These calculated values have been blurred a little, so none is exact.

Turning to substitutional Al on Si site 1 of plane 1, with 4 Si nearest neighbors, in sample 1 of an amorphous Pt0.50Si0.50 contact to Si, the approximate r2SCAN (VASP, relaxed) change in electron barrier height (ΔΦB,n) amounts to 0.41 eV.
Evaluating the segregation energy with respect to a bulk site for S substituting for Ge in the amorphous layer at the Ti0.50(Si,Ge)0.50/Si0.5Ge0.5 interface (site 3, coordinated by 4 Ti and 3 Si, wide sample 3) with approximate r2SCAN (Ansatz, unrelaxed) gives about -1.65 eV.
With exchange and correlation described by approximate r2SCAN (VASP, relaxed, spin orbit: False), the segregation energy with respect to a bulk site for In for Si in plane 3 (site 2, with 4 Si as neighbours) at a contact of amorphous Ti0.50Si0.50 on Si, sample 11 is about -1.19 eV.
What does approximate r²SCAN give for the minimum computed energy of the pair at 4.6 Å relative to the pair at its shortest separation (total charge -1) of the C_S–Re_W pair in 2H-WS2 (P63/mmc, No. 194)? about 0.72 eV.
For the F_O–F_O pair in wurtzite BeO, the E_bind (positive means attraction) for F_O⁻ + F_O⁻ -> (F_O-F_O)²⁻ at the approximate r²SCAN level of theory is 0.99 eV.
Q: What is the approximate r²SCAN metastable E(+/0) - E_VBM for the F_O–F_O pair in rock-salt MgO? A: 5.2 eV.
The highest TS energy among impurity hops obtained with approximate r²SCAN for V_N-mediated P_N diffusion in rock-salt ZrN (Fm-3m, No. 225) is 3.70 eV.
Estimated conduction-band offset (In0.125Al0.875As minus Al0.3125Ga0.6875As) for the Al0.3125Ga0.6875As/In0.125Al0.875As heterojunction, strained to GaAs (001) (approximate HSE06 with spin–orbit coupling): 0.00 eV.
Method: approximate r²SCAN; property: E_bind (positive means attraction) for O_N⁺ + O_N⁺ -> (O_N-O_N)²⁺; structure: O on N's site next to O on N's site in wurtzite GaN (P63mc); value: -0.26 eV.
